Surrogate-model predictions

According to ML-estimated HSE06, Cl in place of one C atom paired with a Li_i interstitial in 4H-SiC has a binding energy (attraction positive) for Cl_C(+3) + Li_i(+1) → Cl_C–Li_i(+4) of -1.07 eV.
At the ML-estimated HSE06 level, the Cl_N-O_N complex in wurtzite GaN (remark: shallow levels aren't counted) shows a transition level above valence band (+3/+1) of 2.5 eV.
According to ML-estimated r2SCAN, Se hopping via vacancies in Ga2O3 (C2/m) (β-phase, on O's site, paired with a vacancy of O, charge 0) has a migration barrier of 3.75 eV.
At the ML-predicted HSE06 level, Mo on Hf's site next to interstitial Li in polar orthorhombic HfO2 (remark: shallow levels aren't counted) shows a -3/-5 level relative to the VBM of 5.75 eV.
According to ML-predicted HSE06, a nearest-neighbor pair of N replacing a Si atom and Mo in place of one Si atom in silicon has a fixed-charge binding energy (q = 0) of 1.86 eV.
At the ML-estimated HSE06 level, K on C's site next to Pt on C's site in cubic diamond (C) shows a binding energy of the neutral pair of 6.17 eV.
At the ML-estimated HSE06 level, interstitial H paired with an extra, interstitial Ni atom in monoclinic ZrO2 shows a complex binding energy with E_F at mid-gap of -0.06 eV.
At the ML-estimated HSE06 level, B occupying one Mo site as a nearest neighbour of an extra Li atom between lattice sites in bulk 2H-MoS2 shows a complex binding energy, B_Mo(-1) + Li_i(+1) → B_Mo–Li_i(0) of 0.86 eV.